Predictions of a model fitted to DFT for real and hypothetical materials (not simulated directly):

ML-r2SCAN+rVV10 with HSE06 band edges predicts that I4122 CdAs2(110) on C2/c Nb2O5(100), fit 2 has a hole barrier from the film into the substrate of 3.69 eV. ML-r2SCAN+rVV10 with HSE06 band edges predicts that the AgAlS2(101)/Lu2O3(100) interface has a hole barrier from the film into the substrate of 1.51 eV. ML-r2SCAN+rVV10 with HSE06 band edges gives the rhombohedral Ga2O3(10-11)/Zr2N2S(0001) interface a hole barrier from the film into the substrate of -2.64 eV. ML-r2SCAN+rVV10 with HSE06 band edges gives the Ba3V2O8(0001)/Cu2ZnSnS4(100) interface a hole barrier from the film into the substrate of 0.45 eV. ML-r2SCAN+rVV10 with HSE06 band edges gives Fm-3m BaF2(111) on F-43m SiC(110) a hole barrier from the film into the substrate of -4.94 eV. ML-r2SCAN+rVV10 with HSE06 band edges predicts that the BaCl2(101)/Ge(100) interface has a hole barrier from the film into the substrate of -4.02 eV. ML-r2SCAN+rVV10 with HSE06 band edges gives the cubic SrZrO3(110)/ScAl3N4(010) [wurtzite (11-20)] interface a hole barrier from the film into the substrate of -1.23 eV. ML-r2SCAN+rVV10 with HSE06 band edges gives the RuSb2(010)/BaSnO3(100) interface a hole barrier from the film into the substrate of 2.16 eV.